At the ML-r2SCAN+rVV10 with HSE06 band edges level, P42/mnm MgF2(110) on P21/c NdSe2(100) (remark: 4f levels left out) shows a valence offset (film less substrate) of -6.16 eV.
According to ML-r2SCAN+rVV10 with HSE06 band edges, the SiTe2 (0001) (P-3m1)/AlInAs2 (001) (P-4m2) [zincblende (100)] interface (remark: this method failed a lab check) has an electron barrier of 1.26 eV.
At the ML-r2SCAN+rVV10 level, Cu (001)/MgO (110) (rock salt structure) (remark: this method failed a lab check) shows a work of separation of 1.79 J/m².
At the ML-r2SCAN level, Pt2PdGa24Mg6 in R3m, No. 160 shows a mean linear thermal expansion at 300 K of 17.9 ppm/K.
According to an ML model of the study of a defect (r2SCAN+rVV10, against HSE06's band edges), Ni at an interstitial site in AgYBaSe2S in Cmcm, No. 63 (remark: further charges may be stable) has a defect's formation energy in mid-gap, under the growth that favours it of 1.67 eV.
At the ML-r2SCAN level, MnGe2 in Pnma, No. 62 shows a plasma frequency of 2.85 eV.
According to ML-r2SCANh, BaSm2GeO5 in Fddd has a static permittivity of 24.5.
According to ML-r2SCAN+rVV10, AuBa2Te2F2 in P-4m2, No. 115 has an estimated band gap of 0.00 eV.
At the ML-HSE06 level, the (1 0 1) facet of GaCd2AgS4 in I-42m, No. 121 (from the bulk band edges) shows an ionization energy of 6.48 eV.
At the ML-HSE06 level, CuLa6Li2Ge3Te3 in P63/mmc, No. 194 shows an estimated band gap of 0.00 eV.
According to ML-r2SCAN+rVV10, FeGaInAlSe4 in P-1, No. 2 has an estimated band gap of 0.59 eV.
At the ML-r2SCAN level, a dilute solid solution of niobium in A15 tungsten shows a heat of solution from its element of 0.05 eV.
At the ML-r2SCAN level, Al3IrFeNiHf3 in P-6, No. 174 shows a plasma frequency of 2.74 eV.
At the ML-r2SCAN+rVV10 level, C20H26MgN4O12S2 in P-1, No. 2 shows a hole mass of 11.1 m_e.
At the ML-r2SCAN+rVV10 level, Pb (111)/NbC (110) (rock salt structure) (remark: this method failed a lab check) shows a work of separation of 2.06 J/m².
According to ML-r2SCAN+U, CuCoAs2O7 in P1 (remark: without LO-TO splitting) has a top optical phonon of 899 cm-1.
According to ML-r2SCAN+rVV10, TeAs4Se3S2 in R-3, No. 148 has a shear modulus of 15.8 GPa.
At the ML-HSE06 level, Hf2MnSrN4 in Cmcm, No. 63 shows an estimated band gap of 0.40 eV.
According to ML-r2SCAN+rVV10, P-4m2 InGaSb2(100) [zincblende (110)] on Fd-3m C(100) (remark: this method failed a lab check) has a work of separation of 2.47 J/m².
According to ML-r2SCAN, the (Sb_Co + Co_Sb) defect complex in Co2Sb in Fm-3m, No. 225 (charge: 0) has an energy to exchange two nearby atoms of 2.88 eV.
According to ML-r2SCAN, a Ni3Mn gate electrode on HfO2 (remark: a learned potential made the glass) has a unrelaxed work of separation of 1.93 J/m².
According to ML-r2SCAN+U+rVV10, MnI2 in R-3m (remark: without LO-TO splitting) has a top optical phonon of 177 cm-1.
According to an ML model of a dielectric-dependent hybrid with spin–orbit coupling, the KNbO3/PbHfO3 interface (substrate: Ba0.5Pb0.5HfO3(001)) (remark: this method failed a lab check) has a hole barrier from the first layer into the second of -0.34 eV.
According to ML-r2SCAN+rVV10 with HSE06 band edges, the Sb2Te3 (0001) (R-3m)/InF3 (10-14) (R-3c) heterojunction has a valence offset (film less substrate) of 5.17 eV.